Properties predicted by machine learning for materials that may not exist:

Calculations on TiCrB (P4/nmm) with ML-r2SCAN meta-GGA yield an estimated band gap of 0.0 eV. Calculations on the (11-3) surface of monoclinic Ga$_{4}$CdDy$_{9}$Na$_{3}$Ge$_{3}$S$_{28}$ (P2$_{1}$/c) (from the bulk band edges) with ML-r2SCAN meta-GGA (remark: 4f levels left out) yield an ionization energy of 6.2 eV.